Estimates, from a fitted model

Columns: ML-estimated band gap [eV]; ML-estimated volume per atom [Å³]; ML-estimated temperature of fusion [K]
MnSeS: 1.7, 20.1, 1141
Sn0.95Cd0.05O2: 3.8, 11.90, 2040
monoclinic Bi4OsBr4 (C2/c, no. 15): 0.62, 31.6, 703
As0.008Nb2PbO5.85N0.092: 3.1, 13.56, 1533
As0.2C0.8: 2.3, 12.14, 1250
KSb3Se2O12: 3.9, 14.84, 1121
Sr2GaSbO6: 4.0, 12.14, 2026
In0.95As0.05N: 1.1, 15.30, 1570
W0.4Mn0.6S2: 1.7, 20.6, 1263
P0.5Ga1.5CuSe4: 1.8, 22.9, 1123
Cs3Mo3PO13: 3.1, 17.96, 999
Sb0.2Bi2.8BSeO9: 3.1, 13.99, 1084
RhNa(WS4)2: 1.5, 21.3, 1060
Cu2Mn0.6Hg0.4GeSe2S2: 1.5, 20.9, 1070
Cs3Nb2AsS11: 2.0, 28.2, 942
Pd(SO3)2: 2.4, 14.15, 610
Al0.98Ga0.02As: 2.2, 22.7, 1859
CuLi2P2O7: 3.3, 11.73, 1135
KGa2LaO5: 4.5, 13.93, 1689
Li0.16Na1.84O3Sn: 4.1, 11.95, 1549
La2Si0.9Ge0.1O4Se: 3.3, 16.21, 1958
cubic Sn0.3Pb0.7Te0.45Se0.35S0.2 (Fm-3m, no. 225): 0.18, 29.8, 1115
Ga0.6Yb0.4Se: 1.4, 24.5, 1391
CsPbBr1.1Cl1.9: 2.7, 36.2, 795